Estimates from a network trained on simulations for real and hypothetical materials.

Formula & Space group & Theory & Remark & Result \\
\hline
amorphous Y0.59Hf0.41O1.71 & - & ML-r2SCAN+rVV10 & a learned potential made the glass & mass density (ρ) 6.96 g/cm3 \\
monoclinic C2H6O6S2Zn & Cc & ML-r2SCAN & without LO-TO splitting & maximum zone-center phonon frequency (no LO-TO splitting) 3338 1/cm \\
amorphous Hf0.63B0.2Zr0.17O1.9 & - & ML-r2SCAN with HSE06's shift & a learned potential made the glass; this method failed a lab check & estimated optical band gap (Tauc) 5.41 eV \\
MnAs2S4 in bilayer form & - & ML-r2SCAN+rVV10 & this method failed a lab check & separation work 0.299 J/m² \\